ZnFe₂O₄ (space group Fd3̄m, No. 227) / ML-r²SCAN, quasi-harmonic to first order / r²SCAN orientation-averaged coefficient of linear thermal expansion at 300 K: 7.1 ppm/K
Cr₅O₁₂ (space group Ia3̄d, No. 230) / ML-r2SCAN meta-GGA / average linear thermal expansivity at T = 300 K: 7.6 ppm/K